Machine-learning estimates for possibly hypothetical materials (not calculations)

Crystal	Symmetry	Method	Heat of formation [eV per atom]
Ag11Cu4Ta4SbSe20	P-4	ML-r2SCAN+rVV10	-0.36
K2Na2CaF6	#12	ML-r²SCAN	-3.27
CaSn4Ir5	P4/mmm	ML-r²SCAN	-0.22
Pd2GeAs	#31	ML-r²SCAN	-0.34